Machine-learning estimates, not calculations

Ta(110) on ScPO4(100) (zircon structure) by ML-predicted r²SCAN+rVV10 (remark: this method failed a lab check: a work of adhesion's change between two substrates) -> W_sep 1.17 J/m²